Pr2Ni2Cd (211) (P4/mbm, No. 127) by ML-RPBE → adsorption energy of S by RPBE -2.57 eV
YHf2Ti2Fe12Pd (P4/mmm, No. 123) by ML-r²SCAN → estimated band gap 0.00 eV
HfZn3 (P63/mmc, No. 194), Zn–Hf antisite pair, charge: 0 by ML-r²SCAN → energy to exchange two nearby atoms 1.72 eV
La2O3-SiO2-Y2O3 glass (46.2 mol% La2O3 and 5.3 mol% Y2O3, balance SiO2) by an ML model of a learned potential → density 5.19 g/cm³
La2O3-Al2O3-HfO2 glass (36.8 mol% Al2O3 and 24.6 mol% HfO2, balance La2O3) by ML-r²SCAN+rVV10 (remark: a learned potential made the glass) → Young's modulus 100 GPa
cubic InAs(110)/cubic K2SnCl6(110) heterojunction, coincidence cell 2 by ML-r²SCAN+rVV10 with HSE06 band edges → valence offset (film less substrate) 3.16 eV
VScPt (C2/m, No. 12) by ML-r²SCAN → energy of formation -0.76 eV/atom
CuAu(101) on Sr-ended SrHfO3(101) (orthorhombic perovskite structure) by ML-r²SCAN+rVV10 with HSE06 band edges → electron barrier 2.98 eV
In0.375Al0.5Ga0.125N/In0.3125Ga0.6875N on a (0001) ZnO substrate by ML-HSE06 + SOC (remark: this method failed a lab check) → hole barrier from the first layer into the second -0.21 eV
Y2O3-Lu2O3-HfO2 glass (22.4 mol% Lu2O3 and 13.1 mol% HfO2, balance Y2O3) by ML-r²SCAN+rVV10 (remark: a learned potential made the glass) → Young's modulus 115 GPa
ZnCoSe2 (R-3m) by ML-HSE → estimated band gap 0.62 eV
Ba3Cd on amorphous SiO2 by ML-r²SCAN (remark: a learned potential made the glass) → unrelaxed work of separation 2.77 J/m²